P6_3/mmc V2AlC (0001) on an I4/mcm CuAl2 (211) substrate; ML-r2SCAN+rVV10 (remark: this method failed a lab check); work of separation: 4.21 J/m²
R-3m KLaO2 (10-14) on a R3c BiAlO3 (11-20) substrate; ML-r2SCAN+rVV10 (remark: this method failed a lab check); work of separation: 1.17 J/m²
P4/mmm FeNi (100) on a F-43m SiC (100) substrate; ML-r2SCAN+rVV10 (remark: this method failed a lab check); work of separation: 4.78 J/m²
C2/m NbSb2 (001) on a P4_32_12 Y2Ge2O7 (001) substrate; ML-r2SCAN+rVV10 (remark: this method failed a lab check); work of separation: 1.73 J/m²
R-3m BaNiF6 (11-20) on a Pnma SnS (100) substrate; ML-r2SCAN+rVV10 (remark: this method failed a lab check); work of separation: 0.75 J/m²
Fm-3m ZrN(100) on P63/mmc GaS(0001); ML-r2SCAN+rVV10 (remark: this method failed a lab check); work of separation: 0.85 J/m²
R3c BiAlO3 (11-20) on a P4_2/nmc ZrO2 (101) substrate; ML-r2SCAN+rVV10 (remark: this method failed a lab check); work of separation: 2.16 J/m²
I4/mmm SrO2 (001) on a P3_221 SiO2 (10-10) substrate, fit 2; ML-r2SCAN+rVV10 (remark: this method failed a lab check); work of separation: 1.79 J/m²
Im-3m Na (100) on a Fddd SrN6 (001) substrate; ML-r2SCAN+rVV10 (remark: this method failed a lab check); work of separation: 0.50 J/m²
R-3m Al4C3 (0001) on a Cm B4C (010) substrate; ML-r2SCAN+rVV10 (remark: this method failed a lab check); work of separation: 2.19 J/m²
C2/m Nb2Se (001) on a P4_2/mnm SnO2 (110) substrate, fit 2; ML-r2SCAN+rVV10 (remark: this method failed a lab check); work of separation: 1.33 J/m²
F-43m NiMnSb (111) on a P4/mmm CoPd (101) substrate; ML-r2SCAN+rVV10 (remark: this method failed a lab check); work of separation: 3.17 J/m²
P6_3/mmc Zr2InN (0001) on a P6_3/mmc Zn (0001) substrate; ML-r2SCAN+rVV10 (remark: this method failed a lab check); work of separation: 3.21 J/m²
P4_2/nmc ZrO2 (100) on a Fm-3m Na2O (111) substrate; ML-r2SCAN+rVV10 (remark: this method failed a lab check); work of separation: 1.37 J/m²
Fm-3m Ar (100) on an I-42d SiO2 (100) substrate; ML-r2SCAN+rVV10 (remark: this method failed a lab check); work of separation: 0.26 J/m²
Pnma ScAlO3(100) on P21/c As2Se3(010); ML-r2SCAN+rVV10 (remark: this method failed a lab check); work of separation: 0.45 J/m²
Pm-3m KZnF3 (100) on a F-43m CdS (110) substrate; ML-r2SCAN+rVV10 (remark: this method failed a lab check); work of separation: 0.66 J/m²
C2/m AlWO4 (20-1) on a Pm-3m BaSnO3 (100) substrate, fit 2; ML-r2SCAN+rVV10 (remark: this method failed a lab check); work of separation: 1.14 J/m²
R-3m Bi2Te2Se (0001) on an I4/mcm Fe2B (101) substrate; ML-r2SCAN+rVV10 (remark: this method failed a lab check); work of separation: 1.23 J/m²
P-4m2 AlGaAs2 (100) [zincblende (110)] on a P6_3/mmc MnSb (10-10) substrate; ML-r2SCAN+rVV10 (remark: this method failed a lab check); work of separation: 1.15 J/m²
Fm-3m Ag (100) on a P6_3/mmc MoTe2 (0001) substrate; ML-r2SCAN+rVV10 (remark: this method failed a lab check); work of separation: 0.81 J/m²
P4/nmm LaCuOSe (102) on a P-43m Cu3VSe4 (110) substrate; ML-r2SCAN+rVV10 (remark: this method failed a lab check); work of separation: 0.93 J/m²
Fm-3m Ag (111) on a Fd-3m MgAl2O4 (111) substrate; ML-r2SCAN+rVV10 (remark: this method failed a lab check); work of separation: 1.61 J/m²
Cc Cu2SiS3 (010) on a Cmce Ba2PdF6 (100) substrate; ML-r2SCAN+rVV10 (remark: this method failed a lab check); work of separation: 0.88 J/m²
Fm-3m ScS (100) on a Pca2_1 ZrO2 (100) substrate; ML-r2SCAN+rVV10 (remark: this method failed a lab check); work of separation: 1.48 J/m²
P-3m1 Pr2O3 (0001) on a P-3m1 Nd2O2Se (0001) substrate, fit 2; ML-r2SCAN+rVV10 (remark: this method failed a lab check); work of separation: 2.30 J/m²
I-42d CdGeAs2 (100) on a F-43m GaAs (110) substrate; ML-r2SCAN+rVV10 (remark: this method failed a lab check); work of separation: 0.78 J/m²
Fm-3m VN(100) on P63/mmc Ti2AlN(0001), fit 2; ML-r2SCAN+rVV10 (remark: this method failed a lab check); work of separation: 3.98 J/m²
Pbca ZnSb (100) on a P2_1/c TaON (100) substrate; ML-r2SCAN+rVV10 (remark: this method failed a lab check); work of separation: 0.71 J/m²
Pbam Ru5Si3(100) on R-3m MgCN2(01-12); ML-r2SCAN+rVV10 (remark: this method failed a lab check); work of separation: 1.15 J/m²
P-6m2 WN (0001) on a P-3m1 Ag2BaS2 (0001) substrate; ML-r2SCAN+rVV10 (remark: this method failed a lab check); work of separation: 2.03 J/m²
Pnma YScO3 (100) on a Cmcm AgCuS (010) substrate; ML-r2SCAN+rVV10 (remark: this method failed a lab check); work of separation: 0.92 J/m²